# Surrogate-model predictions for real and hypothetical materials (not calculations)

Ir4Ga2O9 (#63), (010)-oriented surface; ML-DFT-r2SCAN; surface energy 1.49 J/m2
Y3Al2InAs6 (#162), (11-20)-oriented surface; ML-r2SCAN+rVV10; surface energy 0.91 J/m2
ThFe2Si2 (I4/mmm), (110) surface; ML-DFT-r2SCAN; surface energy 1.80 J/m2
Zn4(Sb2S6)3 (C2/m), (001) surface; ML-r2SCAN+rVV10; surface energy 0.17 J/m2
HfNbCAs (#186), (11-20)-oriented surface; ML-DFT-r2SCAN; surface energy 2.23 J/m2
Y5Pb4 (Cmce), (001) surface; ML-DFT-r2SCAN; surface energy 0.99 J/m2
Sr3Te2S (#71), (103)-oriented surface; ML-DFT-r2SCAN; surface energy 0.34 J/m2
LiZn2PSe (#160), (11-20)-oriented surface; ML-r2SCAN+rVV10; surface energy 0.68 J/m2